Estimated by a model fitted to DFT

Calculations on monoclinic CuAl(11-2) grown on monoclinic Ta₂Se₃(10-1) with surrogate r²SCAN+rVV10 yield a work of separation of 0.9 J m-2.
Calculations on P63/mmc Mg(10-10) on I41/amd MoB(001) with surrogate r²SCAN+rVV10 yield a work of separation of 2.48 J m-2.
With surrogate r²SCAN+rVV10, we obtain for rhombohedral RbHoSe₂(10-14) grown on rhombohedral RbLuO₂(10-14) a work of separation of 0.68 J m-2.
Calculations on orthorhombic Ag₂GeS₃(110) grown on orthorhombic CsS(011) with surrogate r²SCAN+rVV10 yield a work of separation of 0.31 J m-2.
With surrogate r²SCAN+rVV10, we obtain for Pm-3m PrHg(111) on Fd-3m Si(100) (remark: this method failed a lab check: work of separation) a work of separation of 2.6 J m-2.
With surrogate r²SCAN+rVV10, we obtain for hexagonal Ta₂GaC(0001) grown on bcc V(111) a work of separation of 4.71 J m-2.
Calculations on Cu(111) on a fluorite-type CoSi₂(110) substrate with surrogate r²SCAN+rVV10 (remark: this method has passed no lab check, and failed one on pairs that react) yield a work of separation of 3.18 J m-2.
With surrogate r²SCAN+rVV10, we obtain for β′-TaRu(101) grown on stannite Cu₂CdGeTe₄(110) (remark: this method failed a lab check: work of separation) a work of separation of 2.39 J m-2.